Estimated by a model fitted to DFT

Compound  Theory  Remark  Result
hexagonal Ta<sub>3</sub>AlC<sub>2</sub> (0001) on a rhombohedral SbI<sub>3</sub> (01-12) substrate  surrogate r2SCAN+rVV10  this method failed a lab check: work of separation  separation work 2.3 J m⁻²
CsCl-type NdCd (110) on an orthorhombic Sr<sub>2</sub>PdO<sub>3</sub> (001) substrate  surrogate r2SCAN+rVV10  this method failed a lab check: work of separation  separation work 1.5 J m⁻²
Cu (001) in contact with CaTiO<sub>3</sub> (001)  surrogate r2SCAN+rVV10  this method failed a lab check: a work of adhesion's change between two substrates  ideal work of separation (W<sub>sep</sub>) 1 J m⁻²
cubic ThN (110) on a kesterite Cu<sub>2</sub>ZnSnS<sub>4</sub> (100) substrate  surrogate r2SCAN+rVV10  this method failed a lab check: work of separation  separation work 2.1 J m⁻²
L12 NbRh<sub>3</sub> (111) on a cubic RuAl (111) substrate  surrogate r2SCAN+rVV10  -  separation work 4.5 J m⁻²
Pa-3 PdSb2(100) on Fm-3m ScSb(100)  surrogate r2SCAN+rVV10  -  separation work 0.8 J m⁻²
rhombohedral Al<sub>2</sub>O<sub>3</sub> (0001) on a tetragonal CaHI (001) substrate  surrogate r2SCAN+rVV10  -  separation work 0.3 J m⁻²
B2 TiTc (110) on a monoclinic LaTaO<sub>4</sub> (100) substrate  surrogate r2SCAN+rVV10  this method failed a lab check: work of separation  separation work 1.5 J m⁻²
fcc Co (111) on a monoclinic Pt<sub>6</sub>Si<sub>5</sub> (001) substrate  surrogate r2SCAN+rVV10  -  separation work 4.2 J m⁻²
cubic TiIr<sub>3</sub> (111) on a cubic MgAu (100) substrate  surrogate r2SCAN+rVV10  -  separation work 3.2 J m⁻²
rock-salt TbTe (100) on a hexagonal BaAg<sub>5</sub> (10-10) substrate  surrogate r2SCAN+rVV10  -  separation work 1 J m⁻²
trigonal Ta<sub>2</sub>C (0001) on a hexagonal ScTe (10-10) substrate  surrogate r2SCAN+rVV10  -  separation work 1.6 J m⁻²